Estimates, from a fitted model

# ML-estimated melting point [kelvin]; ML-estimated ΔH_f [eV atom⁻¹]; ML-estimated room-temperature thermal conductivity [W/(m K)]; ML-estimated isotropic shear modulus [GPa]; ML-estimated Debye characteristic temperature [kelvins]
TmBiTeS2 | 1381, -1.14, 0.9, 22.4, 188
Ta2Rh3Se2 | 1575, -0.60, 2.8, 54, 242
PtCo1.92Zr0.08S2.53Se0.46 | 1388, -0.51, 5.5, 47.4, 322
V5Ga6 | 1439, -0.27, 6.0, 82, 452
RbPb2I5 | 708, -0.86, 0.33, 7.0, 102
AgBi(AsSe3)2 | 799, -0.17, 0.63, 15.1, 174
TbDyAs6Pb6O18 | 1116, -1.72, 0.9, 25.9, 249
CsSn2 | 836, -0.31, 0.9, 9.3, 137
AsF3 (arsenic trifluoride) | 299, -2.19, 1.3, 7.0, 186
Rb3TbCl6 (Fm-3m) | 1091, -2.42, 0.9, 7.6, 162
Sn0.35P0.65 | 917, -0.13, 15, 33.6, 301
Te3PbCl4 | 602, -0.65, 0.73, 9.2, 144
Ni0.91Sb0.09 | 1530, -0.08, 40, 72, 384
Nb2Hg3 | 1261, 0.07, 16, 53, 231
Cs2PrCl5 | 1026, -2.56, 0.58, 8.4, 158
SbF5 (antimony pentafluoride) | 374, -2.26, 2.6, 14.5, 234